Estimates for ideal, clean interfaces

According to surrogate r2SCAN+rVV10, CuPd(110) on Ta2B(101) (CuAl2 structure) (remark: this method has passed no lab check, and failed one on pairs that react) has a work of separation of 4.56 J/m². According to surrogate r2SCAN+rVV10, Ta(110) (Im-3m) grown on SrRuO3(010) (Pnma) has a work of separation of 5.65 J/m². At the surrogate r2SCAN+rVV10 level, TaN(10-10) (P-62m) grown on Mg3Nb6O11(0001) (P-3m1) (remark: this method failed a lab check: work of separation) shows a work of separation of 2.83 J/m². According to surrogate r2SCAN+rVV10, P42/mnm MoO2(100) on I41md TaAs(101) has a work of separation of 1.47 J/m². According to surrogate r2SCAN+rVV10, TaRu(110) (P4/mmm) grown on TiW(100) (Fd-3m) [bcc (100)] has a work of separation of 4.8 J/m². According to surrogate r2SCAN+rVV10, Sr3SnO(110) (Pm-3m) grown on Ac(111) (Fm-3m) has a work of separation of 0.74 J/m². According to surrogate r2SCAN+rVV10, Fm-3m TaC(100) on Cmcm ScGe2(010) has a work of separation of 1.83 J/m². According to surrogate r2SCAN+rVV10, Ti(0001) on a CaTiO3(001) (orthorhombic perovskite structure) substrate (remark: this method failed a lab check: a work of adhesion's change between two substrates) has a work of separation of 2.83 J/m². According to surrogate r2SCAN+rVV10, Ru(10-10) (P6_3/mmc) grown on ThCu2P2(0001) (P-3m1) (remark: this method failed a lab check: work of separation) has a work of separation of 3.02 J/m². At the surrogate r2SCAN+rVV10 level, TiS3(101) (P2_1/m) grown on SrTe(100) (Fm-3m) shows a work of separation of 0.35 J/m². According to surrogate r2SCAN+rVV10, W2C(111) (Pbcn) grown on W(100) (Im-3m) has a work of separation of 6.15 J/m². According to surrogate r2SCAN+rVV10, TiAl3(112) (I4/mmm) grown on TaIr3(100) (Pm-3m) has a work of separation of 5.2 J/m². According to surrogate r2SCAN+rVV10, P-6m2 TaN(11-20) on P63/mcm Zr5Si3(0001) has a work of separation of 3.33 J/m². According to surrogate r2SCAN+rVV10, ThOTe(001) (P4/nmm) grown on BP(100) (F-43m) has a work of separation of 0.4 J/m². At the surrogate r2SCAN+rVV10 level, Pm-3m HfIr3(111) on I4/mcm Mo5Si3(110) shows a work of separation of 5.09 J/m². At the surrogate r2SCAN+rVV10 level, CaI2(0001) (P-3m1) grown on CdSe(111)A (F-43m) shows a work of separation of 0.17 J/m². According to surrogate r2SCAN+rVV10, CaMg2Sb2(0001) (P-3m1) grown on TlInSe2(100) (I4/mcm) has a work of separation of 0.4 J/m². According to surrogate r2SCAN+rVV10, FeNi3(100) (Pm-3m) grown on ZnAl2O4(100) (Fd-3m) (remark: this method failed a lab check: work of separation) has a work of separation of 2.39 J/m². At the surrogate r2SCAN+rVV10 level, Au(100) (Fm-3m) grown on LaCu2(0001) (P6/mmm) shows a work of separation of 2.84 J/m². According to surrogate r2SCAN+rVV10, KTbS2(0001) (R-3m) grown on GaAs(111)B (F-43m) has a work of separation of 0.8 J/m². At the surrogate r2SCAN+rVV10 level, Ta2Se(001) (P4/nmm) grown on RbTmO2(10-11) (R-3m) (remark: this method failed a lab check: work of separation) shows a work of separation of 0.29 J/m². At the surrogate r2SCAN+rVV10 level, TiAl(001) (P4/mmm) grown on SnTe(100) (Fm-3m) (remark: this method failed a lab check: work of separation) shows a work of separation of 3.16 J/m². According to surrogate r2SCAN+rVV10, C2/m TiO(001) on P21/m HfS3(001) (remark: this method failed a lab check: work of separation) has a work of separation of 1.98 J/m². According to surrogate r2SCAN+rVV10, Pm-3m ScPt3(100) on I4/mmm In(101) has a work of separation of 3.27 J/m². According to surrogate r2SCAN+rVV10, Cmcm Pd3S(111) on Pm-3m Mg3NF3(100) (remark: this method failed a lab check: work of separation) has a work of separation of 1.42 J/m². According to surrogate r2SCAN+rVV10, P63/mmc CaIn2P2(0001) on P21/c BaO2H2(001) has a work of separation of 1.04 J/m². According to surrogate r2SCAN+rVV10, ZrB2(10-11) (P6/mmm) grown on MgO2H2(0001) (P-3m1) (remark: this method failed a lab check: work of separation) has a work of separation of 0.68 J/m². According to surrogate r2SCAN+rVV10, Rh2S3(100) (Pbcn) grown on AgGaSe2(101) (I-42d) has a work of separation of 0.63 J/m². At the surrogate r2SCAN+rVV10 level, Ti5Si4(001) (P4_12_12) grown on MgWO4(010) (P2/c) (remark: this method failed a lab check: work of separation) shows a work of separation of 1.67 J/m². At the surrogate r2SCAN+rVV10 level, YSb(100) (Fm-3m) grown on Zr2Si(101) (I4/mcm) shows a work of separation of 1.82 J/m². At the surrogate r2SCAN+rVV10 level, ZnGa2O4(100) (Fd-3m) grown on Ba2PbO4(001) (I4/mmm) shows a work of separation of 1.59 J/m². According to surrogate r2SCAN+rVV10, Ti5Al2C3(0001) (R-3m) grown on CuAl2(101) (I4/mcm) has a work of separation of 3.69 J/m².